Surrogate-model predictions for real and hypothetical materials (not first-principles results).

compound, space group, case, method, result
BaCr2TeO5, No. 19, (101) surface plane, an ML model of the study of adsorption in HSE06 (starting from r2SCAN's structures), nitrogen adsorption energy calculated with the HSE06 hybrid functional 0.7 eV
Zr4AlP, Cm, (110) surface, "ML-BEEF-vdW, on RPBE's structures", adsorption energy ΔE_ads of CO calculated with the BEEF-vdW functional -2.7 eV